Machine-learning estimates, not calculations

ML-predicted r2SCAN+rVV10 gives TiH₂ (101) on top of Fe₂B (101) a work of separation W_sep of 3.39 J/m².
ML-predicted r2SCAN+rVV10 predicts that LiTl (110) on top of AgCd₂GaS₄ (100) (remark: this method failed a lab check: work of separation) has a work of separation W_sep of 1 J/m².
ML-predicted r2SCAN+rVV10 predicts that the Ce (001)/Ta-terminated 211 MAX-type Ta₂AlC (0001) interface (remark: this method has passed no lab check, and failed one on pairs that react) has a work of separation W_sep of 3.54 J/m².
ML-predicted r2SCAN+rVV10 predicts that Pmn21 WTe2(001) on C2/m CuNbO3(110) (remark: this method failed a lab check: work of separation) has a work of separation W_sep of 0.45 J/m².